Properties predicted by machine learning for possibly hypothetical materials (not calculations):

Crystal & Symmetry & Method & Modulus of rigidity [GPa] \\
\hline
orthorhombic Bi2LuNaCs2 & Ibam, #72 & ML-r2SCAN+rVV10 & 9.0 \\